ML-r2SCAN predicts that Sr9Mg4Sb9 (Pbam) has a ħω_p of 0.7 eV.
ML-r2SCAN predicts that orthorhombic Mg2Ga2Pt (Cmmm) has a ħω_p of 6.8 eV.
ML-r2SCAN gives trigonal Sc3Pt2Cd (P-3m1) a ħω_p of 4.3 eV.
ML-r2SCAN+rVV10 gives AgNb2S4 (P3m1) a ħω_p of 2.4 eV.
ML-r2SCAN gives Y8CSe4S3 (R-3m) a ħω_p of 3.1 eV.
ML-r2SCAN predicts that hexagonal Hf9MgCN5 (P6_3/mmc) has a ħω_p of 2.6 eV.
ML-r2SCAN gives SrRhGe3 (Cmmm) a ħω_p of 4.0 eV.
ML-r2SCAN+rVV10 predicts that La4GeSSe2 (P2/m) has a ħω_p of 3.6 eV.
ML-r2SCAN predicts that Ba4Zn3Si4Pd (I4/mmm) has a ħω_p of 2.4 eV.
ML-r2SCAN gives tetragonal Sc5Mg4Zr (P4/mmm) a ħω_p of 2.9 eV.
ML-r2SCAN predicts that monoclinic AgZn3Si4 (C2/m) has a ħω_p of 5.5 eV.
ML-r2SCAN predicts that TaCo6Sn (P4/mmm) has a ħω_p of 3.2 eV.